Approximate values: calculated results with some random noise added.

The approximate r2SCAN number for the interfacial segregation energy relative to bulk Si0.5Ge0.5 of a substitutional Se impurity (Ge or Si site) at the Si0.5Ge0.5-on-Si(001) interface (1.69×10¹⁴/cm²) (remark: the alloy is an ordered stand-in) is about 0.0 eV.
Approximate r2SCAN (VASP, on a learned potential's structure, cutoff ev: 450, mesh ang: 32) average segregation energy per defect for the C-segregated Σ5(210) GB of Cu (2-fold cell, interstitial position 3): about -0.92 eV.
At the approximate r2SCAN+rVV10 level, the work of separation without relaxation for the Pd(100)–1L MoSi2N4 interface is 0.91 J m⁻².
Approximate HSE06 predicts the migration energy (E_m) parallel to [0 0 1] for S migration by the vacancy mechanism in HfO2 (Pca21, polar orthorhombic, on O's site, paired with a vacancy of O, charge +2) to be about 1.28 eV.
Note that the approximate HSE06 association energy (> 0 is attractive) for neutral pair from neutral constituents for the Zn–H complex (Zn_Si–H_i) in diamond cubic Si (Fd-3m, cubic) is about 2.2 eV.
At the approximate HSE06 level, the interfacial segregation energy relative to bulk GaAs for Cd in place of Al or Ga at the interface of Al0.25Ga0.75As on GaAs(001) (1.56×10¹⁴ per cm²) is 0.01 eV.
